Surrogate-model predictions

[ML-predicted r2SCAN+rVV10] α-Al(100)/antifluorite Rh2P(111) interface: work of separation = 3.11 J/m²